Estimated by a model fitted to DFT

| formula | symmetry | case | functional | migration barrier [eV] |
|---|---|---|---|---|
| TiO2 | I41/amd | Sb migration by the interstitial mechanism, anatase, charge -1 | ML-estimated DFT (r2SCAN) | 1.03 |
| 3C-silicon carbide | F-43m, cubic | diffusion of the Nb_Si-V_Si complex, q=+2 | ML-predicted DFT (r2SCAN) | 6.13 |
| Al2O3 | C2/m | Ge migration by the interstitial mechanism, θ-phase, charge -2 | estimated hybrid DFT (HSE06) | 0.76 |
| tetragonal zirconia | P42/nmc, tetragonal | diffusion of the Cl_O-V_O complex, q=+1 | estimated DFT (r2SCAN) | 2.51 |